# Machine-learning estimates for known or invented materials

With ML-r²SCAN, we obtain for Li2TaNbSe6 (space group C2/c) (remark: without LO-TO splitting) a highest Γ-point phonon frequency of 335 1/cm. With ML-r2SCAN with HSE06 band edges, we obtain for H_i in YPdSb (space group F-43m, No. 216) (remark: further charges may be stable) a (0/1−) CTL above the VBM of 0.05 eV. With ML-r2SCAN with HSE06's shift, we obtain for glassy Hf0.27Si0.27W0.26Al0.2Ox (remark: a learned potential made the glass; this method failed a lab check) an estimated Tauc band gap of 4.42 eV. With ML-r²SCAN, we obtain for Pt13In3 (space group P-6m2) a B_0 of 227 GPa. With ML-r²SCAN, we obtain for amorphous Al66Si28Sr6 oxynitride with 15% N (remark: a learned potential made the glass) an estimated band gap E_g including band-tail states of 3.54 eV. Calculations on Cs2SrCaI6 (space group P21/c) with ML-r2SCAN+rVV10 yield a ΔE_f of -1.89 eV/atom. Calculations on WNi4 on α-Ga2O3(0001) with ML-r²SCAN yield an interface energy of 2.14 J m⁻². Calculations on La8NiAl2 (space group C2/m, No. 12) with ML-r²SCAN yield an estimated electronic band gap of 0.00 eV. With ML-r²SCAN, we obtain for Sr2Pd6P3 (space group P-62m) an estimated electronic band gap of 0.00 eV. With ML-HSE06+SOC, we obtain for In0.125Al0.3125Ga0.5625N/AlN, strained to Mg0.0625Zn0.9375O (0001) (remark: this method failed a lab check) a conduction band discontinuity ΔE_c (positive if higher in AlN) of 1.31 eV. Calculations on C12H26Br4N2O2Ni (space group P-1, No. 2) with ML-HSE06 yield an estimated electronic band gap of 4.16 eV. With ML-HSE06+SOC, we obtain for In0.1875Ga0.8125As/AlP0.6875Sb0.3125, strained to Ge (001) (remark: this method failed a lab check) a valence band discontinuity ΔE_v (positive if higher in In0.1875Ga0.8125As) of 0.25 eV. With ML-r2SCAN+U, we obtain for Ba6Co3FeO12 (space group C2, No. 5) a conduction-band effective mass of 25.1 m0. Calculations on S_F in FeF3 (iron trifluoride) (space group Cmcm, No. 63) with ML-HSE06 (remark: further charges may be stable) yield a (1+/0) CTL above the VBM of 3.03 eV. With ML-r²SCAN, we obtain for CdAg2GeF8(001) surface (space group P2/m, No. 10) a γ_surf of 0.28 J m⁻². With ML-r2SCAN+rVV10, we obtain for a two-layer AcI3 slab (remark: this method failed a lab check) a W_sep of 0.207 J m⁻². Calculations on YOBr (space group P4/nmm) with ML-r²SCAN (remark: without LO-TO splitting) yield a highest Γ-point phonon frequency of 534 1/cm. With ML-r²SCAN, we obtain for Y3C3O10F (space group P2_1/c, No. 14) an optical dielectric constant of 3.16. With ML-r²SCAN, we obtain for Ni2Fe4GeSi(0001) surface (space group R-3m, No. 166) a γ_surf of 1.92 J m⁻². Calculations on Be(0001)/lithium metasilicate-structured Li2SiO3(100) with ML-r2SCAN+rVV10 with HSE06 band edges yield an electron Schottky barrier of 4.68 eV. With ML-r²SCAN, we obtain for CrRh5Ga6 (space group Cmmm, No. 65) an estimated electronic band gap of 0.00 eV. With ML-r2SCAN+rVV10 with HSE06 band edges, we obtain for a Pm-3n Mo3Ge(100)/F-43m ZnS(100) stack (remark: this method failed a lab check) an electron Schottky barrier of 1.68 eV. Calculations on ScSb5(10-10) surface (space group P6/mmm, No. 191) with ML-r²SCAN yield a γ_surf of 0.26 J m⁻². With ML-r2SCAN, from the Fermi surface, we obtain for MgCrSi (space group P4/nmm, No. 129) an average unscreened plasma frequency of 3.01 eV. Calculations on GdKO2 (space group R-3m, No. 166) with ML-r²SCAN yield a valence-band hole effective mass of 2.99 m0. With ML-r2SCAN+rVV10 with HSE06 band edges, we obtain for a Pmmn CuTe(001)/P-31m CdAs2O6(10-10) stack (remark: this method failed a lab check) an electron Schottky barrier of -0.01 eV. Calculations on R-3 MgPSe3(0001) on P-3m1 BaMg2P2(10-11) with ML-r2SCAN+rVV10 (remark: this method failed a lab check) yield an ideal work of separation of 0.31 J m⁻². Calculations on AuBr (gold monobromide) (space group P4_2/ncm, No. 138) with ML-r2SCAN and HSE06 yield an optical dielectric constant of 5.20. With ML-r2SCAN+rVV10, we obtain for Ta(110)/WC-terminated ζ-Fe2N-structured W2C(110) (remark: this method failed a lab check) an ideal work of separation of 5.22 J m⁻². Calculations on MgCuNi10Sn6 (space group P6_3/mcm, No. 193) with ML-r²SCAN yield a bare plasma frequency ω_pl of 3.49 eV. Calculations on Hf2Au2In (space group P4/mbm, No. 127) with ML-r²SCAN yield a B_0 of 140 GPa. Calculations on Nb(110)/X2 oxyorthosilicate-structured Y2SiO5(−111) with ML-r2SCAN+rVV10 (remark: this method failed a lab check) yield an ideal work of separation of 1.51 J m⁻².